Surrogate-model predictions

[ML-estimated hybrid DFT (HSE06)] silicon carbide (#186), C-vacancy-assisted migration of C-site Cd, 4H, neutral: migration barrier = 5.22 eV